Learned estimates of DFT results for real and hypothetical materials.

LiNiSi2O6 clinopyroxene (#14) by ML-r²SCAN+U → energy separation to the next valence band of the same spin 0.003 eV